Estimates for ideal, clean interfaces

- Zr(0001) on Al2O3(01−12) (corundum structure): ML-predicted r2SCAN+rVV10 (remark: this method failed a lab check: a work of adhesion's change between two substrates) interfacial cleavage energy 2.15 J m-2